Machine-learning estimates, not calculations

{"formula": "film of Al3Sc (111) on TiO2-terminated cubic perovskite-type SrTiO3 (001)", "xc": "ML-r2SCAN+rVV10", "remark": "this method failed a lab check: a work of adhesion's change between two substrates", "work of separation W_sep [J/m²]": 1.49}
{"formula": "hexagonal Zr (0001)/tetragonal Pd4S (100) interface", "xc": "ML-r2SCAN+rVV10", "work of separation W_sep [J/m²]": 4.74}
{"formula": "cubic FeCo (110)/rock-salt TbAs (100) interface", "xc": "ML-r2SCAN+rVV10", "work of separation W_sep [J/m²]": 2.44}
{"formula": "film of Y (0001) on Y-terminated aluminium diboride-type YB2 (0001)", "xc": "ML-r2SCAN+rVV10", "remark": "this method has passed no lab check, and failed one on pairs that react", "work of separation W_sep [J/m²]": 1.92}
{"formula": "Pnnm CuSe2(010) on Pnma PtGe(011)", "xc": "ML-r2SCAN+rVV10", "work of separation W_sep [J/m²]": 0.72}
{"formula": "fcc Ni (111)/orthorhombic Ag2BaSnS4 (100) interface", "xc": "ML-r2SCAN+rVV10", "remark": "this method failed a lab check: work of separation", "work of separation W_sep [J/m²]": 1.83}
{"formula": "P6/mmm YSi2(11-20) on P63/mmc Ho(10-10)", "xc": "ML-r2SCAN+rVV10", "work of separation W_sep [J/m²]": 2.6}
{"formula": "orthorhombic RuB2 (110)/scheelite-type CaZnF4 (101) interface", "xc": "ML-r2SCAN+rVV10", "remark": "this method failed a lab check: work of separation", "work of separation W_sep [J/m²]": 1.42}
{"formula": "β-WP2 (010)/hexagonal Sr (10-11) interface", "xc": "ML-r2SCAN+rVV10", "work of separation W_sep [J/m²]": 2.01}
{"formula": "tetragonal TiAl3 (112)/hcp Os (0001) interface", "xc": "ML-r2SCAN+rVV10", "work of separation W_sep [J/m²]": 4.57}
{"formula": "trigonal Ce2N2Se (01-11)/orthorhombic perovskite NaMgF3 (010) interface", "xc": "ML-r2SCAN+rVV10", "work of separation W_sep [J/m²]": 0.92}
{"formula": "hexagonal WSe2 (0001)/tetragonal Sr2TiO4 (001) interface", "xc": "ML-r2SCAN+rVV10", "work of separation W_sep [J/m²]": 0.41}